Neural-network predictions for real and hypothetical materials (not calculations).

ML-DD-RSH-CAM with spin-orbit coupling run on MnZnS2 (I-42d) finished: estimated energy band gap = 4.2 eV
ML-r²SCAN+rVV10 run on TiN(001) on KBr(001) (rock salt structure) (remark: this method failed a lab check) finished: interfacial work of separation = 0.3 J/m2